Values estimated by a neural network for materials that may not exist:

When Cd₀.₆₂₅Zn₀.₃₇₅Se/Cd₀.₃₁₂₅Mg₀.₆₈₇₅S₀.₀₆₂₅Se₀.₉₃₇₅ on Zn₀.₆₂₅Cd₀.₃₇₅Se(001) is calculated with ML-HSE06 + SOC (remark: this method failed a lab check), the hole barrier from the first layer into the second is 0.55 eV.

We ran ML-r2SCAN on a WB/In₂AsP(110) stack and found that its interface energy is 1.77 J/m².